Machine-learning estimates, not calculations

ZnO in P63mc, substitutional Ge on the Zn sublattice diffusing with a Zn vacancy in the -2 charge state, wurtzite | estimated HSE06 | migration energy: 1.38 eV
tetragonal ZrO2, Ge_Zr–V_Zr complex with charge -4 | estimated r2SCAN | migration barrier: 2.83 eV
α-Al2O3, Ta_Al–V_Al pair [-2] | ML-predicted HSE06 | migration enthalpy: 2.69 eV
ZrSiO4 in I41/amd, Pt interstitial, q = +2, zircon-type | estimated r2SCAN | migration barrier: 1.08 eV
BN in P63/mmc, 0 state of mobile interstitial Al, hexagonal | ML-predicted r2SCAN | diffusion barrier: 0.37 eV
SiO2, Sb in interstitial configuration in the +5 charge state, α-quartz | ML-predicted HSE06 | migration enthalpy: 1.48 eV
SrTiO3 in I4/mcm, Ni_i in charge state +2, tetragonal | estimated r2SCAN | energy barrier for diffusion (excluding formation): 1.94 eV
LiTaO3 in R3c, Sb interstitial, q = +3, rhombohedral | estimated r2SCAN | migration enthalpy: 1.93 eV